ML estimates for known or invented materials (not first-principles results).

Calculations on CuPd(110) on CaTiO3(100) (orthorhombic perovskite structure) with ML-r2SCAN+rVV10 (remark: this method failed a lab check) yield a work of separation of 1.08 J/m2.
Calculations on Li(110) on LaScO3(100) (orthorhombic perovskite structure) with ML-r2SCAN+rVV10 (remark: this method failed a lab check) yield a work of separation of 1.22 J/m2.
Calculations on Zn(0001) on an anti-rutile-structured Ti$_{2}$N(110) substrate with ML-r2SCAN+rVV10 (remark: this method failed a lab check) yield a work of separation of 2.91 J/m2.
With ML-r2SCAN+rVV10, we obtain for Pb(001) on Ti-ended Ti2SC(0001) (211 MAX structure) (remark: this method failed a lab check) a work of separation of 2.66 J/m2.
Calculations on V(110) on a B-terminated aluminium diboride-structured TiB$_{2}$(0001) substrate with ML-r2SCAN+rVV10 (remark: this method failed a lab check) yield a work of separation of 6.59 J/m2.
Calculations on Be(0001) on a Si-terminated X1 oxyorthosilicate-structured La$_{2}$SiO$_{5}$(010) substrate with ML-r2SCAN+rVV10 (remark: this method failed a lab check) yield a work of separation of 0.88 J/m2.
Calculations on Sr(111) on a Ru-terminated caesium chloride-structured RuSi(111) substrate with ML-r2SCAN+rVV10 (remark: this method failed a lab check) yield a work of separation of 2.28 J/m2.
Calculations on Na(110) on a rhombohedral oxyfluoride-structured YOF(0001) substrate with ML-r2SCAN+rVV10 (remark: this method failed a lab check) yield a work of separation of 0.27 J/m2.
With ML-r2SCAN+rVV10, we obtain for Bi(0001) on a TaN-terminated ε-Fe2N-structured Ta$_{2}$N($\bar{1}$2$\bar{1}$1) substrate (remark: this method failed a lab check) a work of separation of 1.52 J/m2.
Calculations on Ru(0001) on a rock salt-structured HfN(110) substrate with ML-r2SCAN+rVV10 (remark: this method failed a lab check) yield a work of separation of 4.23 J/m2.
Calculations on Ni(001) on a FeB-structured TiSi(210) substrate with ML-r2SCAN+rVV10 (remark: this method failed a lab check) yield a work of separation of 4.26 J/m2.
Calculations on Ag(111) on a Sr-terminated cubic perovskite-structured SrMoO$_{3}$(001) substrate with ML-r2SCAN+rVV10 (remark: this method failed a lab check) yield a work of separation of 1.09 J/m2.
With ML-r2SCAN+rVV10, we obtain for Be(0001) on ZnO(10−10) (wurtzite structure) (remark: this method failed a lab check) a work of separation of 1.63 J/m2.
With ML-r2SCAN+rVV10, we obtain for Ir(111) on an Al-terminated 211 MAX-structured Ti$_{2}$AlC(0001) substrate (remark: this method failed a lab check) a work of separation of 4.85 J/m2.
Calculations on Ag(001) on a SiC(10$\bar{1}$0) (4H type) substrate with ML-r2SCAN+rVV10 (remark: this method failed a lab check) yield a work of separation of 2.10 J/m2.
With ML-r2SCAN+rVV10, we obtain for Hf(0001) on Hf-ended SrHfO3(101) (orthorhombic perovskite structure) (remark: this method failed a lab check) a work of separation of 1.98 J/m2.
With ML-r2SCAN+rVV10, we obtain for Pd(111) on a rock salt-structured ZrC(001) substrate (remark: this method failed a lab check) a work of separation of 3.24 J/m2.
With ML-r2SCAN+rVV10, we obtain for Bi(0001) on CaO(001) (rock salt structure) (remark: this method failed a lab check) a work of separation of 0.33 J/m2.
With ML-r2SCAN+rVV10, we obtain for Ni(001) on ScB2(10−11) (aluminium diboride structure) (remark: this method failed a lab check) a work of separation of 4.12 J/m2.
Calculations on Au(111) on an Al-terminated 211 MAX-structured V$_{2}$AlC(0001) substrate with ML-r2SCAN+rVV10 (remark: this method failed a lab check) yield a work of separation of 3.06 J/m2.
Calculations on Pt(001) on a C40-structured VSi$_{2}$(0001) substrate with ML-r2SCAN+rVV10 (remark: this method failed a lab check) yield a work of separation of 5.02 J/m2.
With ML-r2SCAN+rVV10, we obtain for Mg(0001) on a TiO$_{2}$(001) (anatase type) substrate (remark: this method failed a lab check) a work of separation of 1.40 J/m2.
With ML-r2SCAN+rVV10, we obtain for V(110) on an olivine-structured Mg$_{2}$SiO$_{4}$(100) substrate (remark: this method failed a lab check) a work of separation of 1.33 J/m2.
With ML-r2SCAN+rVV10, we obtain for Cu$_{3}$Au(111) on a zircon-structured ScPO$_{4}$(100) substrate (remark: this method failed a lab check) a work of separation of 0.61 J/m2.